crystal  space group  case  functional  remark  IP [eV]
cubic Rb3BiF6  Fm-3m, #225  (111)-oriented surface  ML-r²SCAN+U  -  5.5
tetragonal Cs3MnF7  P4/mbm, #127  (301)-oriented surface  ML-r²SCAN+U  -  6.1
monoclinic P2O5 (phosphorus(V) oxide)  C2/m, #12  (001)-oriented surface  ML-r2SCAN  -  9.7
cubic CdZrF6 (cadmium hexafluorozirconate)  Fm-3m, #225  (100)-oriented surface  ML-r2SCAN  -  10.0
trigonal MgBe4CN2  P-3m1, #164  (0001)-oriented surface  ML-r2SCAN  -  3.4
orthorhombic PbTcO4Cl  Pmn21, #31  (010)-oriented surface  ML-r²SCAN+rVV10  -  8.0
Zn5Al4S11  P1  (01-1) surface  ML-r²SCAN+rVV10  -  6.5
orthorhombic AgMg2InS4  Pmn21, #31  (010)-oriented surface  ML-r2SCAN  -  6.3
tetragonal SrGaScSe4  P4/nbm, #125  (001)-oriented surface  ML-r2SCAN  -  4.1
monoclinic CsKBa4O5  P2/m, #10  (001)-oriented surface  ML-r²SCAN+rVV10  -  1.5
triclinic Na7Nb2O9  P-1, #2  (111)-oriented surface  ML-r²SCAN+D4  -  4.2
orthorhombic MgCrCoS4  Imma, #74  (001)-oriented surface  ML-r2SCAN  -  5.6
A-neodymia  -  (12-32)-oriented surface  ML-r²SCAN+rVV10  4f levels left out  5.3
orthorhombic TlLa(SeO3)2  Pnma, #62  (101)-oriented surface  ML-r2SCAN  -  5.9
trigonal Ba2H3I  P-3m1, #164  (01-12)-oriented surface  ML-r²SCAN+rVV10  -  4.5
Rb3Al2VSn4O15  P1  (122) surface  ML-r²SCAN+rVV10  -  5.4